Learned estimates of DFT results (not first-principles results)

cubic OsSi(100)/orthorhombic GeSe(100) heterostructure
functional: ML-r²SCAN+rVV10 with HSE06 band edges
valence-band offset (OsSi minus GeSe): 0.4 eV

orthorhombic RuP2(101)/cubic GeTe(110) heterostructure, lattice match 2
functional: ML-r²SCAN+rVV10 with HSE06 band edges
valence-band offset (RuP2 minus GeTe): -0.7 eV

monoclinic HfZrO4(001) [ferroelectric hafnia (100)]/P-AuBr(001) heterostructure
functional: ML-r²SCAN+rVV10 with HSE06 band edges
valence-band offset (HfZrO4 minus AuBr): -2.6 eV

tetragonal MnF2(110)/stannite Cu2CdSnTe4(101) heterostructure
functional: ML-r²SCAN+rVV10 with HSE06 band edges
valence-band offset (MnF2 minus Cu2CdSnTe4): -2.2 eV

orthorhombic InGaN2(100) [wurtzite (11-20)]/cubic GaSb(110) heterostructure
functional: ML-r²SCAN+rVV10 with HSE06 band edges
valence-band offset (InGaN2 minus GaSb): -1.4 eV

cubic SnTe(111)/rhombohedral IrF3(10-11) heterostructure
functional: ML-r²SCAN+rVV10 with HSE06 band edges
valence-band offset (SnTe minus IrF3): 1.3 eV

trigonal GaPO4(0001)/hexagonal MoSe2(0001) heterostructure, lattice match 2
functional: ML-r²SCAN+rVV10 with HSE06 band edges
valence-band offset (GaPO4 minus MoSe2): -2.9 eV

rhombohedral Ba2BiSbO6(10-11)/triclinic In4Sn3O12(100) heterostructure
functional: ML-r²SCAN+rVV10 with HSE06 band edges
valence-band offset (Ba2BiSbO6 minus In4Sn3O12): 2.2 eV

I-4 Cu2ZnSnSe4(100) on P-4m2 AlInAs2(001) [zincblende (100)]
functional: ML-r²SCAN+rVV10 with HSE06 band edges
valence-band offset (Cu2ZnSnSe4 minus AlInAs2): -0.3 eV

orthorhombic BaB2Se6(001)/orthorhombic PbZrO3(100) heterostructure, lattice match 3
functional: ML-r²SCAN+rVV10 with HSE06 band edges
valence-band offset (BaB2Se6 minus PbZrO3): -0.1 eV

cubic GaSb(110)/triclinic In4Sn3O12(001) heterostructure
functional: ML-r²SCAN+rVV10 with HSE06 band edges
valence-band offset (GaSb minus In4Sn3O12): 3.2 eV

tetragonal Nd2O2Te(103)/tetragonal BaHfN2(001) heterostructure, lattice match 2
functional: ML-r²SCAN+rVV10 with HSE06 band edges
remark: 4f levels left out
valence-band offset (Nd2O2Te minus BaHfN2): -0.1 eV

delafossite CuCrO2(1-102)/cubic Ge(110) heterostructure
functional: ML-r²SCAN+rVV10 with HSE06 band edges
valence-band offset (CuCrO2 minus Ge): -1.5 eV

I-42m Cu2CdSnTe4(101) on P63mc ZnO(0001)A
functional: ML-r²SCAN+rVV10 with HSE06 band edges
valence-band offset (Cu2CdSnTe4 minus ZnO): 1.9 eV

rhombohedral RbTmO2(0001)/P-AuBr(001) heterostructure
functional: ML-r²SCAN+rVV10 with HSE06 band edges
remark: 4f levels left out
valence-band offset (RbTmO2 minus AuBr): 1.0 eV

hexagonal MoTe2(0001)/NiSeS3(001) [C2/m] heterostructure
functional: ML-r²SCAN+rVV10 with HSE06 band edges
valence-band offset (MoTe2 minus NiSeS3): 0.5 eV